Estimated by a model fitted to DFT

At the ML-HSE06 level, the Au_Si–Nb_Si complex in c-silicon shows a pairing energy (n-type limit, E_F = E_c, positive means attraction) of 1.42 eV. At the ML-estimated HSE06 level, the W_Hf–Y_Hf complex in polar orthorhombic hafnia (Pca2₁) (remark: shallow levels aren't counted) shows a (4−/5−) CTL below the CBM of 0.56 eV.